Machine-learning estimates, not calculations

estimated HSE06 run on α-Al2O3, In_Al-P_Al complex finished: pair binding energy (In_Al(0) + P_Al(+2) → In_Al–P_Al(+2)) = 0.16 eV
estimated HSE06 run on alpha-quartz SiO2 in P3221, first-neighbour pair formed by one Li atom in place of a host Si atom and Te on the O sublattice finished: binding energy of the 0 complex = 6.52 eV
estimated HSE06 run on tetragonal SrTiO3 in I4/mcm, Al_Sr-C_O pair finished: binding energy of the complex formed via Al_Sr(+1) + C_O(-2) → Al_Sr–C_O(-1) = 0.65 eV
ML-estimated HSE06 run on monoclinic HfO2, Ta_Hf-Li_i complex finished: complex binding energy, Ta_Hf(-1) + Li_i(0) → Ta_Hf–Li_i(-1) = 0.42 eV